## melt-quenched amorphous Si₀.₅₈K₀.₂₃P₀.₁₉O₀.₉₅N₀.₅₃
ML-r2SCAN results
remark: a learned potential made the glass
static dielectric constant: 6.4

## Mn [P6₃/mmc], gallium dissolved at low concentration
ML-r2SCAN results
heat of solution from its element: -0.6 eV

## a-Al₀.₈Ba₀.₂O₁.₄ on In₂AsP
ML-r2SCAN with hybrid band edges results
remark: a learned potential made the glass; this method failed a lab check
electron barrier: 3.2 eV

## Te5PdPb2 [P-1], (1-10) surface
ML-r2SCAN+rVV10 results
surface energy: 0.3 J/m²